Output of a DFT surrogate for known or invented materials.

We ran ML-r2SCAN on ZnAgCaF₆ (P4₂nm, No. 102) and found that its hole eff. mass is 9.4 m_0.

We ran ML-r²SCAN+rVV10 on BeLi₂Br₄ (I4̄2m, No. 121) and found that its hole eff. mass is 2.78 m_0.

When PuCuPb₂O₈ (Cmmm, No. 65) is calculated with ML-r²SCAN+U, the hole eff. mass is 3.17 m_0.

When Bi₃Ca₂Rb₃I₃F₁₃ (C2/m, No. 12) is calculated with ML-r2SCAN, the hole eff. mass is 1.81 m_0.

When Na3TlCe2Te6 (C2/m) is calculated with ML-r²SCAN+rVV10, the hole eff. mass is 1.75 m_0.

We ran ML-r²SCAN+rVV10 on K₈O₃Br₂ (C2/m, No. 12) and found that its hole eff. mass is 12.2 m_0.

When TlPTeO5 (P-1) is calculated with ML-r2SCAN, the hole eff. mass is 2.59 m_0.

When CdBa₂GeTe₂Se₂ (C2, No. 5) is calculated with ML-r2SCAN, the hole eff. mass is 0.87 m_0.

When Al₄Nb₂SrBaO₁₃ (Pnma, No. 62) is calculated with ML-r2SCAN, the hole eff. mass is 8.3 m_0.

We ran ML-r2SCAN on C₅H₉N₂O₈Tb (C222₁, No. 20) and found that its hole eff. mass is 6.4 m_0.

We ran ML-r²SCAN+rVV10 on ordered K₁.₅Li₀.₅S (R3̄c, No. 167) and found that its hole eff. mass is 6.8 m_0.

We ran ML-r2SCAN on Cr₂Rb₃H₉ (P3̄m1, No. 164) and found that its hole eff. mass is 48 m_0.

We ran ML-HSE06 with spin-orbit coupling where it matters, averaged at 300 K, over all directions on TlGeS (R3̄m, No. 166) and found that its direction-averaged hole mass from HSE06 is 0.227 m_0.

We ran ML-r2SCAN on InSc₃LiNa₃O₈ (Pnma, No. 62) and found that its hole eff. mass is 2.58 m_0.

We ran ML-r²SCAN+rVV10 on SnAgSbTe₂Se (P2₁/c, No. 14) and found that its hole eff. mass is 0.265 m_0.

We ran ML-r2SCAN on GeRuSiO₆ (P1̄, No. 2) and found that its hole eff. mass is 3.02 m_0.

When Cu₄Na₂Te₂O₇ (P1̄, No. 2) is calculated with ML-r2SCAN, the hole eff. mass is 6.4 m_0.

We ran ML-r²SCAN+rVV10 on Sc3Ta4TiMoS3O12 (C2/m) and found that its hole eff. mass is 3.08 m_0.

When NiFe2F8 (P21/c) is calculated with ML-r2SCAN, the hole eff. mass is 12.9 m_0.

We ran ML-r2SCAN on Li₄TeO₅ (I4/m, No. 87) and found that its hole eff. mass is 2.88 m_0.

When KVO₅As (Pna2₁, No. 33) is calculated with ML-r²SCAN+U, the hole eff. mass is 10.7 m_0.

When C₄H₆ClBiN₁₀ (P2/c, No. 13) is calculated with ML-r²SCAN+rVV10, the hole eff. mass is 3.6 m_0.

We ran ML-r2SCAN on Ag48PbS23 (Amm2) and found that its hole eff. mass is 1.48 m_0.

When Y₃SbSe₆ (P4̄, No. 81) is calculated with ML-r²SCAN+rVV10, the hole eff. mass is 0.82 m_0.

We ran ML-r²SCAN+rVV10 on VRbCl₂OF₂ (P1̄, No. 2) and found that its hole eff. mass is 4.7 m_0.

When Tl₂CdO₆Se (P1̄, No. 2) is calculated with ML-r2SCAN, the hole eff. mass is 2.74 m_0.

We ran ML-r²SCAN+rVV10 on Ca₃AsI₃ (I4₁32, No. 214) and found that its hole eff. mass is 3.00 m_0.

When WAg₆Ta₆Sr₃O₂₄ (Immm, No. 71) is calculated with ML-r2SCAN, the hole eff. mass is 2.85 m_0.

When WSnK₂O₆ (C2/m, No. 12) is calculated with ML-r²SCAN+U, the hole eff. mass is 3.6 m_0.

When Tl₂SeOF₄ (Cmcm, No. 63) is calculated with ML-r²SCAN+rVV10, the hole eff. mass is 1.65 m_0.

We ran ML-r²SCAN+rVV10 on C₈H₁₄S₄ (P1̄, No. 2) and found that its hole eff. mass is 4.8 m_0.

When TiRbI₃ (P1, No. 1) is calculated with ML-r²SCAN+U+rVV10, the hole eff. mass is 7.4 m_0.